ML-r2SCAN+U gives triclinic MgNiSb5O12 (No. 1) a stiffness matrix element C13 of 58 GPa.
ML-r2SCAN+rVV10 and r2SCAN gives TlYS2 (R-3m) a polaronic electron mass of 1.58 m0.